Estimates, from a fitted model

# ML-estimated band gap [eV]
CoBr₃O₉: 2.96
KIrO2: 1.96
K₀.₈Li₃.₂TaN₃: 3.01
InLiGe₂Se₆: 2.25
CsLa0.05Nd0.95Nb2O7: 3.62
ScH₁₁Cl₂O₆: 6.20
Ta₂SmB₂H₃O₁₁: 4.47
cubic Cd₀.₀₄Eu₀.₉₆O (Fm3̄m, cubic): 1.16